# Machine-learning estimates for known or invented materials (not first-principles results)

Calculations on trigonal ZrScSbO6 (No. 149) with ML-r²SCANh yield a low-frequency dielectric constant of 20.0. With ML-r²SCAN+U and HSE06, we obtain for monoclinic Ni5Mn3Ta6Ba6O26 (No. 9) a low-frequency dielectric constant of 25.1. With ML-r²SCAN, we obtain for orthorhombic Al2SiO5 (No. 36) a low-frequency dielectric constant of 5.32. With ML-r²SCAN+U and HSE06, we obtain for triclinic MnMgO3 (No. 2) a low-frequency dielectric constant of 12.4. Calculations on monoclinic MoMgF8 (No. 4) with ML-PBE0 yield a low-frequency dielectric constant of 5.15. Calculations on Li4(SeO4)Te (P213) with ML-r²SCAN yield a low-frequency dielectric constant of 6.7. Calculations on monoclinic Co3MgHf4Y8S24 (No. 14) with ML-HSEsol yield a low-frequency dielectric constant of 19.2. With ML-r²SCAN, we obtain for Ag2GeS3 (Cc) a low-frequency dielectric constant of 10.8. Calculations on trigonal AlLaN2 (No. 152) with ML-r²SCAN yield a low-frequency dielectric constant of 20.0. Calculations on tetragonal ordered Mg0.7Cd0.3O (No. 123) with ML-r²SCAN yield a low-frequency dielectric constant of 15.9. Calculations on orthorhombic Cs4Si4SnS14 (No. 60) with ML-r²SCAN and r²SCAN+rVV10 yield a low-frequency dielectric constant of 6.7. Calculations on orthorhombic Zn3TiBa3As3F7 (No. 51) with ML-r²SCAN yield a low-frequency dielectric constant of 19.2. With ML-r²SCAN, we obtain for Na2Li2SiPdF11 (P2/m) a low-frequency dielectric constant of 6.00. Calculations on orthorhombic YbRbI3 (No. 62) with ML-r²SCAN and r²SCAN+rVV10 yield a low-frequency dielectric constant of 7.3. With ML-r²SCAN, we obtain for orthorhombic VCd2BiO6 (No. 36) a low-frequency dielectric constant of 15.5. With ML-r²SCANh, we obtain for cubic Ga3Sc2Gd3O12 (No. 230) a low-frequency dielectric constant of 14.5.